Estimated by a model fitted to DFT

compound, theory, remark, W_sep [J/m2]
Cr (110)/Ni2B (101) stack, ML-r2SCAN+rVV10, "this method has passed no lab check, and failed one on pairs that react", 4.58
TmIn3 (111) [Pm-3m] on PdHg (110) [P4/mmm], ML-r2SCAN+rVV10, -, 1.98
Ag (111) [Fm-3m] on Zr5Al3C (10-10) [P63/mcm], ML-r2SCAN+rVV10, -, 2.5
Fm-3m ZrO2(110) on F-43m LiAlSi(110), ML-r2SCAN+rVV10, -, 1.41
Ru5Si3 (110) [Pbam] on HfO2 (110) [Fm-3m], ML-r2SCAN+rVV10, this method failed a lab check: work of separation, 1.66
VN (100) [Fm-3m] on SnSe (010) [Cmcm], ML-r2SCAN+rVV10, this method failed a lab check: work of separation, 0.99
P-62m TaN(10-10) on R-3c Ti2O3(0001), ML-r2SCAN+rVV10, -, 3.49
P4/mmm NbRu(101) on Fd-3m Si(110), ML-r2SCAN+rVV10, this method failed a lab check: work of separation, 4.06
Mo2B (001) [I4/mcm] on Ag2F (01-11) [P-3m1], ML-r2SCAN+rVV10, -, 2.99
Pm-3m Ba3SnO(100) on Cmcm HfSi2(010), ML-r2SCAN+rVV10, -, 1.64
CoSi (110) [P213] on Rh2P (110) [Fm-3m], ML-r2SCAN+rVV10, -, 3.03
TiO2 (100) [P42/mnm] on AlTaO4 (010) [Pbcn], ML-r2SCAN+rVV10, -, 1.09
MnPt (110) [P4/mmm] on Pt5Se4 (001) [P21/c], ML-r2SCAN+rVV10, -, 2.2
Dy (10-10) [P63/mmc] on LaS (100) [Fm-3m], ML-r2SCAN+rVV10, -, 1.28
Si2N2O (110) [Cmc21] on Ba2OTe (001) [P4/nmm], ML-r2SCAN+rVV10, -, 1.73
Al (100) [Fm-3m] on RbYS2 (10-14) [R-3m], ML-r2SCAN+rVV10, this method failed a lab check: work of separation, 0.44
I41/amd YSi2(103) on Fm-3m HgF2(100), ML-r2SCAN+rVV10, this method failed a lab check: work of separation, 2.81
Ag (111) [Fm-3m] on BeTe (110) [F-43m], ML-r2SCAN+rVV10, this method failed a lab check: work of separation, 0.69
Pm-3m CuAu3(110) on P4mm PbTiO3(100), ML-r2SCAN+rVV10, this method failed a lab check: work of separation, 1.11
P63/mmc Sr(10-11) on I-42d CdSiAs2(110), ML-r2SCAN+rVV10, this method failed a lab check: work of separation, 1.58
P-3m1 TiTe2(0001) on F-43m CdTe(110), ML-r2SCAN+rVV10, this method failed a lab check: work of separation, 0.21
Co (0001) [P63/mmc] on Cu2HgSiSe4 (010) [Pmn21], ML-r2SCAN+rVV10, this method failed a lab check: work of separation, 1.56
P42/mnm V8N(100) on Im-3m Nb(100), ML-r2SCAN+rVV10, -, 4.48
CsAu (110) [Pm-3m] on MgI2 (0001) [P-3m1], ML-r2SCAN+rVV10, -, 0.25